Surrogate-model predictions

crystal  method  remark  work of separation [J/m²]
P2_12_12_1 BeO2H2(001) on C2/c GdNbO4(110)  surrogate r2SCAN+rVV10  -  1.1
Pm-3m Ba3SnO(100) on Fm-3m Rh2P(110)  surrogate r2SCAN+rVV10  -  2
Fm-3m Ni(100) on Pm-3m YZn(110)  surrogate r2SCAN+rVV10  -  4
P-6m2 ZrTe(11-20) on P-3m1 AgScSe2(10-12)  surrogate r2SCAN+rVV10  this method failed a lab check: work of separation  1.2
P-3m1 SrMg2Sb2(0001) on P-3m1 CaMg2Bi2(0001)  surrogate r2SCAN+rVV10  -  1.3
I4/mcm AgAuF4(100) on F-43m BeTe(100)  surrogate r2SCAN+rVV10  -  2
Ce(111) on Mo2C(101) (ζ-Fe2N structure)  surrogate r2SCAN+rVV10  this method has passed no lab check, and failed one on pairs that react  3.8
P4_2/mnm MoO2(101) on Pnma Co2Si(001)  surrogate r2SCAN+rVV10  -  2.4
P-3m1 SrMg2N2(10-11) on Fd-3m Ge(100)  surrogate r2SCAN+rVV10  -  1
Os(0001) on MnP-structured IrSi(011)  surrogate r2SCAN+rVV10  this method has passed no lab check, and failed one on pairs that react  4.1
Pnma MoGe2(001) on R-3c AlF3(10-14)  surrogate r2SCAN+rVV10  this method failed a lab check: work of separation  0.7
P-62m Pd2Si(0001) on R-3m YOF(0001)  surrogate r2SCAN+rVV10  this method failed a lab check: work of separation  0.5
P-3m1 NiTe2(0001) on P6/mmm SrAg5(0001)  surrogate r2SCAN+rVV10  -  1.3
R-3m Ti8C5(0001) on Fm-3m Au(111)  surrogate r2SCAN+rVV10  -  4.2
Fm-3m Li2Se(110) on Ama2 Sr2GeSe4(100)  surrogate r2SCAN+rVV10  -  0.6
Fm-3m TiN(100) on P4/nmm PrOBr(001)  surrogate r2SCAN+rVV10  this method failed a lab check: work of separation  0.5